Estimated by a model fitted to DFT

ML-predicted HSE06 gives the P-on-O substitution and Ni at an interstitial site side by side in bixbyite In2O3 a binding energy of the neutral pair of 1.37 eV.
ML-HSE06 gives an extra, interstitial Ga atom beside Sn substituting for Ga in β-Ga2O3 an energy released by the reaction Sn_Ga(+1) + Ga_i(+1) → Sn_Ga–Ga_i(+2) of -0.23 eV.
estimated HSE06 gives a complex of a single Ca atom replacing Hf and the W_Hf substitutional defect at nearest-neighbour separation in polar orthorhombic HfO2 a neutral-state association energy of 5.13 eV.
ML-predicted HSE06 hybrid DFT gives a complex of vanadium incorporated on the Si sublattice and Cu incorporated on the C sublattice in 4H-SiC a pair binding energy (positive if bound) for Cu_C^{2-} + vanadium_Si^{1-} -> (Cu_C-vanadium_Si)^{3-} of 0.53 eV.
ML-estimated HSE06 gives a nearest-neighbor pair of a Na interstitial and a Be atom at an interstitial site in rock-salt MgO a neutral-state association energy of 0.45 eV.
ML-HSE06 predicts that a complex of an In_Ge substitution and a fluorine atom at an interstitial site in zinc-blende SiGe in F-43m (an ordered alloy) has a neutral complex dissociation energy of 1.31 eV.
surrogate HSE06 predicts that Zr on Al's site next to interstitial Be in corundum (Al2O3) has an energy released by the reaction Zr_Al(0) + Be_i(0) → Zr_Al–Be_i(0) of 1.36 eV.
ML-predicted HSE06 predicts that interstitial Li directly beside substitutional Si on the Ga site in zinc-blende GaAs has a binding energy of the +2 complex of -0.38 eV.